Estimates, from a fitted model

For each compound: ML-estimated longitudinal wave velocity [km/s]; ML-estimated thermal conductivity [W/(m K)]; ML-estimated rigidity modulus [GPa]; ML-estimated Young modulus [GPa]
Sr2Si0.49Ge0.05Sn0.45Bi0.01 is 3.65 0.67 17.4 42.7
TlGaK is 2.68 2.3 12.5 31.6
V2CSe is 6.3 15 83 207
SrC0.95K0.05O3 is 5.2 1.2 30.2 74
Si0.2Ge0.8C1.017B0.015 is 8.5 90 152 347
Ba0.92Fe4Sn2.5Sb9.5 is 4.17 1.4 47.3 115
Ag2Ga0.15Cl0.85Se3 is 2.80 0.32 9.2 24.7
GdTa7O19 is 5.4 2.6 48.3 135
TeI2 is 2.11 0.9 7.6 19.4
Lu3Si2As3O16 is 6.3 4.9 73 192
CuScTe2 is 3.77 2.0 25.3 65
NaCr2N4 is 7.1 12 64 158
RuBr2O is 3.21 3.1 17.8 46.3
Sc2Se3 is 4.57 2.9 33.8 82
Sr2CO4 is 5.1 2.2 27.2 70
Mo2Ga2SrSe6S2 is 3.61 1.2 21.9 57
Cu3Ce2Cs4Br6Cl12 is 2.52 0.60 6.6 17.4
Cu(NO2)2 is 3.61 2.7 11.7 30.2